Surrogate-model predictions

At the surrogate r2SCAN level, Ta in interstitial configuration, q = +4 in β-Ga2O3 shows a kinetic barrier to long-range diffusion of 1.42 eV.